Machine-learning estimates for real and hypothetical materials

ML-r2SCAN shifted to the HSE06 gap + SOC run on C12H12BiI3Ga2 (P-1) finished: long-wavelength birefringence = 0.139
ML-r2SCAN+rVV10 shifted to the HSE06 gap run on CaCu2S2 (P-3m1) finished: long-wavelength birefringence = 0.039